Estimated by a model fitted to DFT

When a lanthanum(0001) [P6_3/mmc]/PtSn2(111) [Fm-3m] junction is calculated with surrogate r²SCAN+rVV10, the work of separation (WoS) is 2.27 J m⁻².
We ran surrogate r²SCAN+rVV10 on a gold(111) [Fm-3m]/magnesium scandium sulfide (100) [Fd-3m] junction (remark: this method failed a lab check: work of separation) and found that its work of separation (WoS) is 0.84 J m⁻².
We ran surrogate r²SCAN+rVV10 on an IrGe(101) [Pnma]/lanthanum fluoride selenide (0001) [P6_3/mmc] junction (remark: this method failed a lab check: work of separation) and found that its work of separation (WoS) is 0.94 J m⁻².
When a BaNbO3(100) [Pm-3m]/lithium fluoride (100) [Fm-3m] junction is calculated with surrogate r²SCAN+rVV10 (remark: this method failed a lab check: work of separation), the work of separation (WoS) is 1.4 J m⁻².